# Machine-learning estimates for known or invented materials (not first-principles results)

SiBO$_x$N$_y$ glass (Si:B = 79:21, O:N = 88:12) by ML-r2SCAN with HSE06's shift (remark: a learned potential made the glass; this method failed a lab check) -> estimated Tauc optical gap 6.30 eV
orthorhombic HfZr<sub>3</sub>Sn<sub>12</sub>O<sub>32</sub> (Cmcm) by ML-HSE06 -> estimated E<sub>gap</sub> 3.59 eV
β-Ga<sub>2</sub>O<sub>3</sub>–β-Al<sub>1.5</sub>In<sub>0.5</sub>O<sub>3</sub> heterointerface, pseudomorphic on β-Al<sub>0.75</sub>Ga<sub>1.25</sub>O<sub>3</sub>(001) by an ML model of a dielectric-dependent hybrid + spin-orbit coupling (remark: this method failed a lab check) -> valence band step from β-Al<sub>1.5</sub>In<sub>0.5</sub>O<sub>3</sub> to β-Ga<sub>2</sub>O<sub>3</sub> 0.18 eV
GaAs (110) (F-43m)/Cu<sub>2</sub>O (110) (Pn-3m) heterojunction by ML-r2SCAN+rVV10 with HSE06 band edges -> valence band step from Cu<sub>2</sub>O to GaAs 0.38 eV
TbCo3Cu2Pd12Ru (P-1), (111) surface by ML-r2SCAN -> workfunction 4.49 eV
monoclinic Bi<sub>14</sub>Mo<sub>5</sub>O<sub>36</sub> (C2), interstitial thallium atom by an ML model of the study of a defect (r2SCAN, against HSE06's band edges, with one trapped carrier's self-interaction removed) (remark: further charges may be stable) -> defect formation energy for a midgap Fermi level, minimized over the allowed atomic chemical potentials 1.56 eV
stack of two HgCdAsI monolayers by ML-r2SCAN+rVV10 (remark: this method failed a lab check) -> work of adhesion (W<sub>ad</sub>) 0.318 J/m2
CeSeCl (Pbca) by ML-r2SCAN+rVV10 -> heat of formation -2.49 eV per atom
Ni (100)/1L-ZrS<sub>2</sub> by ML-r2SCAN+rVV10 with HSE06 band edges (remark: this method failed a lab check) -> electron barrier height 0.54 eV
Cs3Rb3Ga2Sb4 (Amm2), Ga vacancy by ML-r2SCAN with HSE06 band edges (remark: further charges may be stable) -> ε(0/−) − E<sub>v</sub> 0.80 eV
monolayer Bi2Te3 on Pb(100) by ML-r2SCAN+rVV10 -> ideal work of separation (unrelaxed) 0.39 J/m2
AuAl<sub>2</sub> (111)/1L-PtTe<sub>2</sub> by ML-r2SCAN+rVV10 with HSE06 band edges (remark: this method failed a lab check) -> electron barrier height 0.79 eV
BaHgCa2F8 (I4/mmm) by ML-r2SCAN -> estimated E<sub>gap</sub> 3.81 eV
monoclinic RbWVO₆ (P2₁/c), (100) face, from the bulk band edges by ML-r2SCAN -> ionization potential 5.49 eV
Gd9Sc2In3S21 (R3), temperature: 300 by ML-r2SCAN -> mean κ<sub>lat</sub> at 300 K with no phonon–isotope scattering (r2SCAN phonon BTE) 1.29 W/(m K)
monoclinic KBi<sub>2</sub>VO<sub>6</sub> (Cc) by ML-HSE06 -> high-frequency relative permittivity 4.21
SrMoO<sub>4</sub> (001) (I4<sub>1</sub>/a)/Sr<sub>2</sub>Si (001) (Pnma) heterojunction by ML-r2SCAN+rVV10 with HSE06 band edges -> valence band step from Sr<sub>2</sub>Si to SrMoO<sub>4</sub> -4.69 eV
Cr (Im-3m), dilute Ti solute by ML-r2SCAN -> dissolution energy from the elemental solute 0.39 eV
MnFeMoN4 (P3m1) by ML-r2SCAN -> estimated E<sub>gap</sub> 0.00 eV
orthorhombic Y<sub>2</sub>CuSn<sub>6</sub> (Cmmm), (151)-oriented surface by ML-r2SCAN -> surface energy σ 0.83 J/m2
Fm-3m Al(100) on Fm-3m AgCl(100) by ML-r2SCAN+rVV10 with HSE06 band edges (remark: this method failed a lab check) -> electron barrier height 0.85 eV
Cr (110) (Im-3m) on a CaSO<sub>4</sub> (010) (Cmcm) substrate by ML-r2SCAN+rVV10 with HSE06 band edges (remark: this method failed a lab check) -> electron barrier height 2.99 eV
interface between PdZr and HfO<sub>2</sub>, interfacial oxygen 4.5 nm⁻² by ML-r2SCAN (remark: a learned potential made the glass) -> work of separation W<sub>sep</sub> without relaxation 3.86 J/m2
trigonal Li<sub>2</sub>Zr<sub>3</sub>Fe<sub>12</sub>Cu<sub>6</sub>P<sub>13</sub> (P-3m1) by ML-r2SCAN, quasi-harmonic to first order -> r²SCAN orientation-averaged coefficient of linear thermal expansion at 300 K 13.0 10⁻⁶/K